Estimates from a network trained on simulations for known or invented materials (not simulated directly):

Calculations on Te on Se's site in Sb2Se3 in Pccn (in the growth that favours it most) with ML-r2SCAN with HSE06 band edges (remark: further charges may be stable) yield a formation energy for E_F in the middle of the band gap of 0.12 eV.
With ML-r2SCAN with HSE06 band edges, we obtain for Sc-site Fe in ordered Sc2Se0.5S2.5 in C2/m, no. 12 (in the growth limit that most favours this defect) (remark: further charges may be stable) a formation energy for E_F in the middle of the band gap of 0.76 eV.
With an ML model of the study of a defect (r2SCAN+rVV10, against HSE06's band edges, with one trapped carrier's self-interaction removed), we obtain for Hg-site Na in ordered Mg0.75Hg0.25Te in P-43m, no. 215 (remark: further charges may be stable) a defect formation energy at mid-gap under the most favorable growth conditions of 0.67 eV.
Calculations on Se-site Bi in CdGa4P4Se in R3m, no. 160 (in the growth limit that most favours this defect) with ML-r2SCAN with HSE06 band edges (remark: further charges may be stable) yield a formation energy for E_F in the middle of the band gap of 1.56 eV.
With ML-r2SCAN with HSE06 band edges, we obtain for a native Sn interstitial in Mg2SnSe4 in P1, no. 1 (in the growth limit that most favours this defect) (remark: further charges may be stable) a formation energy for E_F in the middle of the band gap of 1.68 eV.
Calculations on Mg-site Si in ordered MgSn0.5Ge0.5P2 in I-4, no. 82 (in the growth limit that most favours this defect) with ML-r2SCAN with HSE06 band edges (remark: further charges may be stable) yield a formation energy for E_F in the middle of the band gap of 1.40 eV.
With ML-r2SCAN+rVV10 with HSE06 band edges, we obtain for Te vacancy in Zn3Te2S in P1 (in the growth that favours it most) (remark: further charges may be stable) a formation energy for E_F in the middle of the band gap of 2.30 eV.
Calculations on a Se vacancy in Sb2OSe2 in R3m, no. 160 (in the growth limit that most favours this defect) with ML-r2SCAN+rVV10 with HSE06 band edges (remark: further charges may be stable) yield a formation energy for E_F in the middle of the band gap of 0.74 eV.
Calculations on an O vacancy in BaCa2O3 in Immm, no. 71 (in the growth limit that most favours this defect) with ML-r2SCAN with HSE06 band edges (remark: further charges may be stable) yield a formation energy for E_F in the middle of the band gap of -0.55 eV.
Calculations on a native Cd interstitial in CdO in Fm-3m, no. 225 (in the growth limit that most favours this defect) with ML-r2SCAN with HSE06 band edges (remark: further charges may be stable) yield a formation energy for E_F in the middle of the band gap of 1.68 eV.
Calculations on interstitial Br in CH5N3 in P212121 with an ML model of the study of a defect (r2SCAN, against HSE06's band edges) (remark: further charges may be stable) yield a defect formation energy at mid-gap under the most favorable growth conditions of 3.00 eV.
With ML-r2SCAN+rVV10 with HSE06 band edges, we obtain for As-site Te in Ca5Sn2As6 in Pbam, no. 55 (in the growth limit that most favours this defect) (remark: further charges may be stable) a formation energy for E_F in the middle of the band gap of 0.93 eV.
With ML-r2SCAN with HSE06 band edges, we obtain for a Zn antisite on the Ba site in double perovskite Ba2ZnMoO6 (in the growth limit that most favours this defect) (remark: further charges may be stable) a formation energy for E_F in the middle of the band gap of 2.87 eV.
Calculations on O vacancy in C14H10N2O in P-1 (in the growth that favours it most) with ML-r2SCAN with HSE06 band edges (remark: further charges may be stable) yield a formation energy for E_F in the middle of the band gap of 1.36 eV.
With ML-r2SCAN with HSE06 band edges, we obtain for As on P's site in SrGe2P2 in P42mc (in the growth that favours it most) (remark: further charges may be stable) a formation energy for E_F in the middle of the band gap of 0.07 eV.
Calculations on As on P's site in CuP10 in P-1 (in the growth that favours it most) with ML-r2SCAN+rVV10 with HSE06 band edges (remark: further charges may be stable) yield a formation energy for E_F in the middle of the band gap of -0.03 eV.
Calculations on O-site N in ordered Hf0.75Zr0.25O2 in P-1, no. 2 (in the growth limit that most favours this defect) with ML-r2SCAN with HSE06 band edges (remark: further charges may be stable) yield a formation energy for E_F in the middle of the band gap of 1.18 eV.
Calculations on H at an interstitial site in ordered Sb2Se0.75S2.25 in P-1, no. 2 with an ML model of the study of a defect (r2SCAN+rVV10, against HSE06's band edges) (remark: further charges may be stable) yield a defect formation energy at mid-gap under the most favorable growth conditions of 0.81 eV.
With an ML model of the study of a defect (r2SCAN, against HSE06's band edges), we obtain for Ta on Cu's site in Cu2ZnSiSe2S2 in C2 (remark: further charges may be stable) a defect formation energy at mid-gap under the most favorable growth conditions of 4.34 eV.
With an ML model of the study of a defect (r2SCAN, against HSE06's band edges), we obtain for H at an interstitial site in velikite (Cu2HgSnS4) (remark: further charges may be stable) a defect formation energy at mid-gap under the most favorable growth conditions of 1.14 eV.
With ML-r2SCAN with HSE06 band edges, we obtain for C-site B in InAlCO in P63mc, no. 186 (in the growth limit that most favours this defect) (remark: further charges may be stable) a formation energy for E_F in the middle of the band gap of 3.09 eV.
With ML-r2SCAN+rVV10 with HSE06 band edges, we obtain for Si on Ti's site in TiS2 in R-3m (in the growth that favours it most) (remark: further charges may be stable) a formation energy for E_F in the middle of the band gap of 0.78 eV.
Calculations on a Se antisite on the In site in In2Se2Te in I41md, no. 109 (in the growth limit that most favours this defect) with ML-r2SCAN+rVV10 with HSE06 band edges (remark: further charges may be stable) yield a formation energy for E_F in the middle of the band gap of 1.42 eV.
Calculations on H at an interstitial site in Al4SiC4 in P63mc, no. 186 with an ML model of the study of a defect (r2SCAN, against HSE06's band edges, with one trapped carrier's self-interaction removed) (remark: further charges may be stable) yield a defect formation energy at mid-gap under the most favorable growth conditions of 1.18 eV.
With an ML model of the study of a defect (r2SCAN, against HSE06's band edges), we obtain for Si on P's site in InP in P63mc (remark: further charges may be stable) a defect formation energy at mid-gap under the most favorable growth conditions of 0.95 eV.
Calculations on Al-site Si in GaAl2P3 in Cc, no. 9 with an ML model of the study of a defect (r2SCAN, against HSE06's band edges) (remark: further charges may be stable) yield a defect formation energy at mid-gap under the most favorable growth conditions of -0.05 eV.
Calculations on interstitial H in NiCr5O9 in P-3 with an ML model of the study of a defect (r2SCAN, against HSE06's band edges, with one trapped carrier's self-interaction removed) (remark: further charges may be stable) yield a defect formation energy at mid-gap under the most favorable growth conditions of 0.80 eV.
Calculations on a native Zr interstitial in Ho4Zr3O12 in P1, no. 1 (in the growth limit that most favours this defect) with ML-r2SCAN with HSE06 band edges (remark: further charges may be stable) yield a formation energy for E_F in the middle of the band gap of -0.47 eV.
With ML-r2SCAN with HSE06 band edges, we obtain for N on O's site in Sr3AlHfTaO9 in P3m1 (in the growth that favours it most) (remark: further charges may be stable) a formation energy for E_F in the middle of the band gap of 1.24 eV.
Calculations on Si at an interstitial site in In4Sn3O12 in P-1, no. 2 with an ML model of the study of a defect (r2SCAN, against HSE06's band edges) (remark: further charges may be stable) yield a defect formation energy at mid-gap under the most favorable growth conditions of -2.10 eV.
With ML-r2SCAN with HSE06 band edges, we obtain for O-site N in HfO2 in Pnma, no. 62 (in the growth limit that most favours this defect) (remark: further charges may be stable) a formation energy for E_F in the middle of the band gap of 1.56 eV.
With ML-r2SCAN+rVV10 with HSE06 band edges, we obtain for a K antisite on the Sr site in KSr2AcSe4 in P2/m, no. 10 (in the growth limit that most favours this defect) (remark: further charges may be stable) a formation energy for E_F in the middle of the band gap of -0.09 eV.